Surrogate-model predictions (not first-principles results):

With ML-DFT (r2SCAN), we obtain for La6CoRu2Au (R3) an unscreened plasma frequency of 2.13 eV.